Surrogate-model predictions

Q: What does ML-predicted r²SCAN+rVV10 give for Pm-3m MgAu(100) on Pbcn Mo2C(010)?
A: The work of separation is 2.93 J/m^2.

Q: What does ML-predicted r²SCAN+rVV10 give for P-6m2 MoP(10-11) on Pm-3m TmTl(110)?
A: The work of separation is 2.95 J/m^2.

Q: What does ML-predicted r²SCAN+rVV10 give for I4/mmm Tb2O2Te(103) on P-3m1 BaMg2P2(0001)?
A: The work of separation is 0.93 J/m^2.

Q: What does ML-predicted r²SCAN+rVV10 give for Pnma HfSi(110) on Fm-3m ThN(100)?
A: The work of separation is 1.84 J/m^2.

Task: estimate the ML-predicted r²SCAN+rVV10 result for Cu3NbSe4(100) with a CoAsS(010) overlayer.
Answer: work of separation 0.87 J/m^2

Q: What does ML-predicted r²SCAN+rVV10 give for rhombohedral Al2O3(0001) with a TiSe2(0001) overlayer (remark: this method failed a lab check: work of separation)?
A: The work of separation is 0.45 J/m^2.

Q: What does ML-predicted r²SCAN+rVV10 give for HfSe3(10-1) with a LuNiSb(110) overlayer?
A: The work of separation is 1.78 J/m^2.

Task: estimate the ML-predicted r²SCAN+rVV10 result for P42/mnm MoO2(101) on Pnma LaBO3(011) (remark: this method failed a lab check: work of separation).
Answer: work of separation 1.39 J/m^2

Q: What does ML-predicted r²SCAN+rVV10 give for Ir2Si(010) with a TiSi2(021) [Cmcm] overlayer?
A: The work of separation is 3.92 J/m^2.

Task: estimate the ML-predicted r²SCAN+rVV10 result for hexagonal CdSe(0001)A with a CuAu(001) overlayer (remark: this method failed a lab check: work of separation).
Answer: work of separation 1.44 J/m^2

Task: estimate the ML-predicted r²SCAN+rVV10 result for Fd-3m MgCu2(100) on Fm-3m NbC(100).
Answer: work of separation 2.26 J/m^2

Q: What does ML-predicted r²SCAN+rVV10 give for Na2S(110) with a TiRe(100) overlayer (remark: this method failed a lab check: work of separation)?
A: The work of separation is 1.38 J/m^2.

Task: estimate the ML-predicted r²SCAN+rVV10 result for Pm-3m ScAl3(110) on Pnma LaGaO3(001) (remark: this method failed a lab check: work of separation).
Answer: work of separation 2.08 J/m^2

Task: estimate the ML-predicted r²SCAN+rVV10 result for Cu3TaTe4(100) with a Bi2OS2(001) overlayer.
Answer: work of separation 0.54 J/m^2

Task: estimate the ML-predicted r²SCAN+rVV10 result for Pnma IrGe(011) on R-3m KSmS2(0001) (remark: this method failed a lab check: work of separation).
Answer: work of separation 0.34 J/m^2

Q: What does ML-predicted r²SCAN+rVV10 give for Hf5Ge3(10-11) with an YPt3(110) overlayer?
A: The work of separation is 4.85 J/m^2.

Q: What does ML-predicted r²SCAN+rVV10 give for Fm-3m Pt(111) on Fm-3m KF(100) (remark: this method failed a lab check: work of separation)?
A: The work of separation is 0.45 J/m^2.

Q: What does ML-predicted r²SCAN+rVV10 give for ScN(100) with a GaF3(01-12) overlayer?
A: The work of separation is 0.9 J/m^2.

Q: What does ML-predicted r²SCAN+rVV10 give for SrO(100) with a V2O5(001) overlayer?
A: The work of separation is 0.61 J/m^2.

Q: What does ML-predicted r²SCAN+rVV10 give for BaSiF6(11-20) with a RuGa2(001) overlayer?
A: The work of separation is 0.54 J/m^2.

Q: What does ML-predicted r²SCAN+rVV10 give for PbSe(100) with a BaZrO3(100) overlayer?
A: The work of separation is 1.11 J/m^2.

Task: estimate the ML-predicted r²SCAN+rVV10 result for BaSe(100) with an AlF3(10-14) overlayer.
Answer: work of separation 0.45 J/m^2

Q: What does ML-predicted r²SCAN+rVV10 give for Ni2Ge(100) with a Hf2S(10-12) overlayer?
A: The work of separation is 3.7 J/m^2.

Q: What does ML-predicted r²SCAN+rVV10 give for the Ta2C(01−12)–Pd(001) interface (remark: this method has passed no lab check, and failed one on pairs that react)?
A: The work of separation is 4.48 J/m^2.

Task: estimate the ML-predicted r²SCAN+rVV10 result for Ag2MoO4(111) with a Sb2Te(0001) overlayer (remark: this method failed a lab check: work of separation).
Answer: work of separation 0.66 J/m^2

Q: What does ML-predicted r²SCAN+rVV10 give for BiOI(001) with a NiAl(110) overlayer (remark: this method failed a lab check: work of separation)?
A: The work of separation is 0.26 J/m^2.

Task: estimate the ML-predicted r²SCAN+rVV10 result for AgScSe2(10-12) with a BaSiO3(001) overlayer.
Answer: work of separation 0.92 J/m^2

Q: What does ML-predicted r²SCAN+rVV10 give for NiAl(110) on W2C(101) (ζ-Fe2N structure) (remark: this method has passed no lab check, and failed one on pairs that react)?
A: The work of separation is 3.16 J/m^2.

Task: estimate the ML-predicted r²SCAN+rVV10 result for ZrSi(010) with an Ir3Si4(100) overlayer.
Answer: work of separation 2.77 J/m^2

Q: What does ML-predicted r²SCAN+rVV10 give for Si(100) with a CuInS2(110) overlayer?
A: The work of separation is 1.68 J/m^2.

Task: estimate the ML-predicted r²SCAN+rVV10 result for Im-3m Ta(110) on Pnma Ca2SiO4(100) (remark: this method failed a lab check: work of separation).
Answer: work of separation 1.02 J/m^2

Task: estimate the ML-predicted r²SCAN+rVV10 result for Ba2NF(10-14) with an orthorhombic BaTiO3(100) overlayer.
Answer: work of separation 3.09 J/m^2